Formula & Method & Remark & Valence offset (film less substrate) [eV] \\
\hline
trirutile ZnSb$_{2}$O$_{6}$ (100)/hexagonal AlN (10-10) & ML-r2SCAN+rVV10 with HSE06 band edges & - & -0.9 \\
cubic Na$_{2}$S (111)/rhombohedral Ba$_{2}$BiSbO$_{6}$ (10-14) & ML-r2SCAN+rVV10 with HSE06 band edges & - & -0.1 \\
rock-salt NaH (100)/tetragonal Si$_{3}$Ge (210) [diamond structure (310)] & ML-r2SCAN+rVV10 with HSE06 band edges & - & -2.1 \\
rhombohedral SrCN$_{2}$ (11-20)/tetragonal CuGaS$_{2}$ (110) & ML-r2SCAN+rVV10 with HSE06 band edges & - & -1.6 \\
orthorhombic YAlO$_{3}$ (100)/zinc-blende AlSb (110) & ML-r2SCAN+rVV10 with HSE06 band edges & - & -3.9 \\
PbFCl-type NdOCl (001)/fluorite CaF$_{2}$ (110) & ML-r2SCAN+rVV10 with HSE06 band edges & 4f levels left out & 1.1 \\
I4/mmm Ca2ZnN2(110) on R-3m Ba3V2O8(01-12) & ML-r2SCAN+rVV10 with HSE06 band edges & - & 3.4 \\
orthorhombic LaScO$_{3}$ (001)/chalcopyrite AgAlTe$_{2}$ (110) & ML-r2SCAN+rVV10 with HSE06 band edges & - & -2.5 \\
fluorite CaF$_{2}$ (111)/orthorhombic P (010) & ML-r2SCAN+rVV10 with HSE06 band edges & - & -5.1 \\
cubic Rb$_{2}$S (110)/cubic SrTiO$_{3}$ (100), lattice match 2 & ML-r2SCAN+rVV10 with HSE06 band edges & - & 1.5 \\
rock-salt LiI (100)/monoclinic BiVO$_{4}$ (010) & ML-r2SCAN+rVV10 with HSE06 band edges & - & 1.6 \\
β-SiB$_{3}$ (110)/monoclinic BiVO$_{4}$ (010), lattice match 2 & ML-r2SCAN+rVV10 with HSE06 band edges & - & 1.7 \\
cubic MgSe (100)/cubic Na$_{2}$S (110), lattice match 2 & ML-r2SCAN+rVV10 with HSE06 band edges & - & 0.8 \\
P42/mbc SeO2(100) on P-3m1 HfS2(0001) & ML-r2SCAN+rVV10 with HSE06 band edges & - & -2.6 \\
P63mc CdSe(11-20) on Fd-3m Ge(110) & ML-r2SCAN+rVV10 with HSE06 band edges & - & -1.5 \\
P-3m1 SrMg2N2(10-11) on F-43m AlAs(110) & ML-r2SCAN+rVV10 with HSE06 band edges & - & 0.2 \\
P21/m PbTi3O7(001) on Fm-3m CaO(100) & ML-r2SCAN+rVV10 with HSE06 band edges & - & 0.3 \\
cubic CsF (100)/orthorhombic Ag$_{5}$SbS$_{4}$ (110) & ML-r2SCAN+rVV10 with HSE06 band edges & - & -2.1 \\
orthorhombic LaYO$_{3}$ (001)/rhombohedral AlF$_{3}$ (0001), lattice match 2 & ML-r2SCAN+rVV10 with HSE06 band edges & - & 4.3 \\
spinel Mg$_{2}$GeO$_{4}$ (110)/palmierite-type Ba$_{3}$V$_{2}$O$_{8}$ (01-12), lattice match 2 & ML-r2SCAN+rVV10 with HSE06 band edges & - & -0.4 \\
rhombohedral CdCN$_{2}$ (01-12)/rock-salt MgO (100) & ML-r2SCAN+rVV10 with HSE06 band edges & - & 1.0 \\
cubic Rb$_{2}$O (111)/cubic AlAs (110) & ML-r2SCAN+rVV10 with HSE06 band edges & - & 1.0 \\
orthorhombic ScAlO$_{3}$ (100)/spinel ZnAl$_{2}$S$_{4}$ (100), lattice match 3 & ML-r2SCAN+rVV10 with HSE06 band edges & - & -1.7 \\
cubic CaO (100)/rhombohedral MgCN$_{2}$ (01-12) & ML-r2SCAN+rVV10 with HSE06 band edges & - & 0.1 \\